This document contains no calculations or measurements, only machine-learned estimates of what each named method would give. Some random noise has been added.

The predicted minimum segregation energy (interface minus semiconductor interior, at the most favourable site) for substitutional S on the Si site at the interface between amorphous Al0.7Ca0.3O1.35 and SiGe3(001) (remark: an idealized interface; a learned potential made the glass), using ML-estimated r2SCAN, is -2.4 eV.
Entry for an extra Mn atom between lattice sites at the junction of In and Ge(111) (remark: an idealized interface): ML-estimated r2SCAN segregation energy (negative when the best interface site is more stable than a site inside the semiconductor) = -2.3 eV.
When interstitial Hf at the plane of contact between Sc2Pt and Si(001) (remark: an idealized interface) is treated with ML-estimated r2SCAN, the solute segregation energy (energy with the dopant at its preferred interface site less that with it in the semiconductor) is -2.5 eV.
Estimated interfacial segregation energy (energy at the preferred interface site, taking the semiconductor interior as zero) for one O atom in an interstitial position sitting between the NiSi2 film and the SiGe(001) surface (remark: an idealized interface) (ML-estimated r2SCAN): -0.3 eV.
Note on Mg substituting for Si located at the Si(111)/ScPt3 boundary (remark: an idealized interface): segregation energy (negative when the best interface site is more stable than a site inside the semiconductor) with ML-estimated r2SCAN is -3.1 eV.
The ML-estimated r2SCAN value of the minimum segregation energy (interface minus semiconductor interior, at the most favourable site) for interstitial H located at the Ge(110)/V3Ge boundary (remark: an idealized interface) is about -2.1 eV.
For a substitutional Bi atom at the interface that SiGe(110) forms with RuO2 (remark: an idealized interface), ML-estimated r2SCAN gives the energy of segregation (dopant at the optimal interface site minus dopant in the semiconductor) as -0.56 eV.
ML-estimated r2SCAN puts the minimum segregation energy (interface minus semiconductor interior, at the most favourable site) for one Ga atom in place of a host Si atom at the interface of SiGe(001) with an overlayer of AuGa2 (fluorite type) (remark: an idealized interface) at -0.2 eV.
Evaluating the minimum segregation energy (interface minus semiconductor interior, at the most favourable site) for As on a host lattice site where Hf5Ge3 (Mn5Si3 type) meets Ge(111) (remark: an idealized interface) with ML-estimated r2SCAN gives about -1.2 eV.
The short answer is that the ML-estimated r2SCAN interface segregation energy (lowest-energy interface site minus semiconductor bulk site) for an interface between NiGa and Ge(001) containing one Sn atom in place of a host Ge atom (remark: an idealized interface) is about -0.39 eV.
Within the ML-estimated r2SCAN approximation, the minimum segregation energy (interface minus semiconductor interior, at the most favourable site) for Ti at an interstitial site at the Al (fcc)/Si(110) interface (remark: an idealized interface) takes the value -2.4 eV.
This section concerns interstitial Sc at the buried interface of PdH-covered Si(111) (remark: an idealized interface), whose interfacial dopant segregation energy in ML-estimated r2SCAN is about -3.3 eV.
As for a substitutional In atom at the buried interface of amorphous Al2O3-covered Si3Ge(001) (remark: an idealized interface; a learned potential made the glass), the segregation energy (dopant energy at the best interface site minus that inside the semiconductor) with ML-estimated r2SCAN comes out at -1.4 eV.
ML-estimated r2SCAN puts the best-site segregation energy for an interface between La and Ge(110) containing Te occupying one Ge site (remark: an idealized interface) at -3.2 eV.
When a substitutional Bi atom at the plane of contact between CoSi and Si(110) (remark: an idealized interface) is treated with ML-estimated r2SCAN, the segregation energy (minimum dopant energy over interface sites minus its energy within the semiconductor) is about -1.4 eV.
